Machine-learning estimates, not calculations

C2/m Pt3Si(110) on Fm-3m NiSi2(110)
functional: ML-r²SCAN+rVV10
separation work: 3.12 J/m²